Surrogate-model predictions

Pn-3m Ag2O(110) on I-42d SiO2(110) was studied in estimated r²SCAN+rVV10, where its work of separation equals 1.55 J/m². Within estimated r²SCAN+rVV10, Pm-3m TaIr3(100) on Pm-3m KZnF3(110) (remark: this method failed a lab check: work of separation) is found to have a work of separation of 1.86 J/m².